Properties predicted by machine learning for materials that may not exist (not simulated directly).

crystal; space group; theory; result
NaAg2Hg; Pmma; ML-r²SCAN; N(E_F) 0.298 per eV per atom
Ca2AuN; R-3m; ML-r2SCAN+rVV10; P-wave velocity V_P 4.20 km/s
Sn35Te29Se7S; P2/m; ML-r2SCAN+rVV10; reflectivity (550 nm) 65.1 %
Li4CoBiO6; C2; ML-r2SCAN+U shifted to the HSE06 gap; direct absorption onset at α = 1 μm⁻¹ 3.64 eV